{"compound": "AuV2ZnN", "space_group": "No. 123", "method": "ML-DFT-r2SCAN", "worst-axis ρ_0λ [×10⁻¹⁶ Ω m²]": 38.1}
{"compound": "HgNi4Zn3Mg8Ba", "space_group": "No. 139", "method": "ML-DFT-r2SCAN", "worst-axis ρ_0λ [×10⁻¹⁶ Ω m²]": 27.2}
{"compound": "Al3Ni4Nb2", "space_group": "No. 164", "method": "ML-DFT-r2SCAN", "worst-axis ρ_0λ [×10⁻¹⁶ Ω m²]": 20.4}
{"compound": "Fe11Ga4Zr19", "space_group": "No. 162", "method": "ML-DFT-r2SCAN", "worst-axis ρ_0λ [×10⁻¹⁶ Ω m²]": 47.1}
{"compound": "PrZr2B2", "space_group": "No. 65", "method": "ML-DFT-r2SCAN", "worst-axis ρ_0λ [×10⁻¹⁶ Ω m²]": 21.6}
{"compound": "Zn15Ga", "space_group": "P-6m2", "method": "ML-DFT-r2SCAN", "worst-axis ρ_0λ [×10⁻¹⁶ Ω m²]": 12.2}
{"compound": "AuCu6Zn2", "space_group": "No. 166", "method": "ML-DFT-r2SCAN", "worst-axis ρ_0λ [×10⁻¹⁶ Ω m²]": 9.9}
{"compound": "LaMg6Ni3Ge8Pd2", "space_group": "No. 12", "method": "ML-DFT-r2SCAN", "worst-axis ρ_0λ [×10⁻¹⁶ Ω m²]": 34.6}
{"compound": "Mn4ScTi5", "space_group": "No. 123", "method": "ML-DFT-r2SCAN", "worst-axis ρ_0λ [×10⁻¹⁶ Ω m²]": 38.0}
{"compound": "Y2Nb2Si2CN", "space_group": "P4mm", "method": "ML-DFT-r2SCAN", "worst-axis ρ_0λ [×10⁻¹⁶ Ω m²]": 45.7}
{"compound": "WNi4Ir4", "space_group": "I4/mmm", "method": "ML-DFT-r2SCAN", "worst-axis ρ_0λ [×10⁻¹⁶ Ω m²]": 10.1}
{"compound": "Sr2RhPt9", "space_group": "P4/mmm", "method": "ML-DFT-r2SCAN", "worst-axis ρ_0λ [×10⁻¹⁶ Ω m²]": 27.3}
{"compound": "Zn4MnSc5", "space_group": "No. 123", "method": "ML-DFT-r2SCAN", "worst-axis ρ_0λ [×10⁻¹⁶ Ω m²]": 22.6}
{"compound": "Zn5Ag4La2", "space_group": "No. 69", "method": "ML-DFT-r2SCAN", "worst-axis ρ_0λ [×10⁻¹⁶ Ω m²]": 24.4}
{"compound": "Ba3AuBi3", "space_group": "Imm2", "method": "ML-DFT-r2SCAN", "worst-axis ρ_0λ [×10⁻¹⁶ Ω m²]": 425}
{"compound": "Ir5Fe", "space_group": "No. 123", "method": "ML-DFT-r2SCAN", "worst-axis ρ_0λ [×10⁻¹⁶ Ω m²]": 13.4}